Surrogate-model predictions

With surrogate HSE06, we obtain for a K interstitial defect neighboring a Mn interstitial defect in ZnO an Eb (EF at the VBM, energy released on pairing) of -1.29 eV.